ML estimates for real and hypothetical materials (not first-principles results):

ML tungsten disulfide in contact with chromium(100) | ML-r2SCAN+rVV10 | work of adhesion W_adh for rigid separation 2.28 J/m²
ML bismuth oxychloride in contact with thallium(10-10) | ML-r2SCAN+rVV10 | work of adhesion W_adh for rigid separation 0.30 J/m²
ML bismuth oxychloride in contact with yttrium(0001) | ML-r2SCAN+rVV10 | work of adhesion W_adh for rigid separation 4.95 J/m²
ML indium monoselenide in contact with ruthenium(10-11) | ML-r2SCAN+rVV10 | work of adhesion W_adh for rigid separation 3.56 J/m²
monolayer PdSe2 on NbN(100) | ML-r2SCAN+rVV10 | work of adhesion W_adh for rigid separation 2.61 J/m²
ML platinum diselenide in contact with indium(101) | ML-r2SCAN+rVV10 | work of adhesion W_adh for rigid separation 0.56 J/m²
monolayer SnO on PtTe2 | ML-r2SCAN+rVV10 | work of adhesion W_adh for rigid separation 0.22 J/m²
ML WSi2N4 in contact with platinum ditelluride | ML-r2SCAN+rVV10 | work of adhesion W_adh for rigid separation 0.28 J/m²